Values estimated by a neural network for materials that may not exist (not simulated directly)

With ML-HSE06 + spin-orbit coupling, we obtain for the Hg0.6875Mg0.3125S/In0.125Al0.875As interface, strained to GaAs (001) an estimated bandgap of Hg0.6875Mg0.3125S of 1.28 eV.
With ML-r2SCAN, we obtain for SnZr4N3 in R-3m (remark: probably metallic, and in good metals electrons carry most of the heat) a minimum lattice thermal conductivity of 1.31 W/m·K.